1. Zr2AlZn [P63/mmc]: ML-r2SCAN meta-GGA formation enthalpy with spin-orbit coupling -0.32 eV atom⁻¹